Rough figures, taken from calculations and perturbed at random

Compound; Symmetry; Case; Functional; Remark; Result
4H-SiC; P63mc; P on Si's site next to S on C's site; approximate HSE06; -; pairing energy (isolated defects minus complex) for Fermi level at the valence band maximum -1.69 eV
GaN; -; Zn substituting for Ga next to a missing Ga atom; approximate HSE06; Zn_Ga–v_Ga can rearrange into a lower defect; pairing energy (isolated defects minus complex) for Zn_Ga^{-} + v_Ga^{-} ⇌ (Zn_Ga–v_Ga)^{2-} -0.1 eV
diamond cubic Si; Fd-3m; Bi on Si's site next to interstitial Si; approximate HSE06; -; (0/−) defect level above the top of the valence band 1.38 eV
h-BN; -; Al substituting for B next to Be substituting for B; approximate HSE06; -; pairing energy (isolated defects minus complex) for Al_B^{0} + Be_B^{0} + h⁺ ⇌ (Al_B–Be_B)^{+} 0.7 eV
monoclinic Ga2O3; -; Cl substituting for O next to Zn substituting for Ga; approximate HSE06; -; pairing energy (isolated defects minus complex) for Cl_O^{+} + Zn_Ga^{0} ⇌ (Cl_O–Zn_Ga)^{+} 0.05 eV
quartz (SiO2); P3_221; Hf substituting for Si next to a missing O atom; approximate HSE06; Hf_Si–v_O(+2) may not be converged; pairing energy (isolated defects minus complex) for Hf_Si^{0} + v_O^{2+} ⇌ (Hf_Si–v_O)^{2+} 1.82 eV
m-HfO2; -; Ba substituting for Hf next to Sc substituting for Hf; approximate HSE06; "the host may rearrange around Ba_Hf–Sc_Hf(0); the host may rearrange around Ba_Hf(+1); a lower state of Ba_Hf(+1) may be missing"; pairing energy (isolated defects minus complex) for Ba_Hf^{+} + Sc_Hf^{-} ⇌ (Ba_Hf–Sc_Hf)^{0} 0.74 eV
monoclinic ZrO2; P2_1/c; Nb substituting for Zr next to Sc substituting for Zr; approximate HSE06; -; (+/0) defect level above the top of the valence band 0.91 eV
rutile SnO2; -; interstitial Ta (Ta_i) diffusion, q=+3; approximate r²SCAN; At the lowest form or the saddle a carrier is only weakly bound, and spreads over much of the supercell; E_m in the (0 0 1) plane 1.7 eV
β-Si3N4; -; interstitial O (O_i) diffusion, q=-2; approximate r²SCAN; -; E_mig along [0 0 1] 0.86 eV
rhombohedral TaLiO3; -; interstitial Co (Co_i) diffusion, q=+1, unpaired electrons: 2; approximate HSE06; -; E_m in the (0 0 1) plane 1.11 eV
α-Al2O3; R-3c; Cl substituting for O next to Cl substituting for O; approximate HSE06; -; pairing energy (isolated defects minus complex) for Fermi level in the middle of the gap -0.11 eV